Predictions of a model fitted to DFT for real and hypothetical materials (not calculations)

compound  symmetry  method  electronic permittivity
Ba2CaLa2PtO8  #4  ML-HSE  4.25
In2SnF6  #12  ML-HSE  3.40